crystal & space group & system & theory & median free path (heat carriers) [nm] \\
\hline
Rb₂CN₂ (rubidium cyanamide) & C2/m & at 300 K & ML-r2SCAN meta-GGA & 7.4 \\
YAlTeO6 & P42nm & at 300 K & ML-r2SCAN meta-GGA & 45 \\
AcMoN3 & R3c & at 300 K & ML-r2SCAN meta-GGA & 18.8 \\
BaCaSr2O5 & C2 & at 300 K & ML-r2SCAN meta-GGA & 18.4 \\
Zn₂OsO₃ & Cmc2₁ & at 300 K & ML-r2SCAN meta-GGA & 58 \\
Cd₇Cu₁₆SnHgGe₇S₃₂ & C2/c & at 300 K & ML-r2SCAN meta-GGA & 82 \\
Y₂Te₃ (diyttrium tritelluride) & P3̄m1 & at 300 K & ML-r2SCAN+rVV10 & 31.6 \\
SnSrTe₂ & Pm & at 300 K & ML-r2SCAN+rVV10 & 12.1 \\
BaAuGaSe₃ & Pccn & at 300 K & ML-r2SCAN meta-GGA & 14.7 \\
Cr2SiOSe4 & P21 & at 300 K & ML-r2SCAN meta-GGA & 50 \\
K₂Ba₄Sb₃AuO₃ & R3 & at 300 K & ML-r2SCAN+rVV10 & 19.5 \\
La₄HfZr₃Se₄O₁₀ & P1̄ & at 300 K & ML-r2SCAN+rVV10 & 30.1 \\
Ca31NiO32 & Pm-3m & at 300 K & ML-r2SCAN+U & 138 \\
HfTiRh2Te2 & R3m & at 300 K & ML-r2SCAN meta-GGA & 54 \\
Al(SeO₄)F & C2/c & at 300 K & ML-r2SCAN meta-GGA & 17.2 \\
Mg₁₆SnGe₃Se₂₀ & Cc & at 300 K & ML-r2SCAN+rVV10 & 32.8 \\
RhSiTe3 & R-3 & at 300 K & ML-r2SCAN+rVV10 & 155 \\
BaBe(AsO₄)F & Cc & at 300 K & ML-r2SCAN meta-GGA & 15.3 \\
SrCa₃Ga₈O₁₆ & I4₁/a & at 300 K & ML-r2SCAN meta-GGA & 25.3 \\
GaNbO₄ (gallium orthoniobate) & C2/m & at 300 K & ML-r2SCAN meta-GGA & 47 \\
BaNd₂FeO₅ & Pnma & at 300 K & ML-r2SCAN+U & 17.5 \\
SrLaAgSe₃ & Pnma & at 300 K & ML-r2SCAN+rVV10 & 16.2 \\
CdPa₂PuO₈ & I4̄m2 & at 300 K & ML-r2SCAN meta-GGA & 12.9 \\
SrYAgSe₃ & Pnma & at 300 K & ML-r2SCAN+rVV10 & 16.1 \\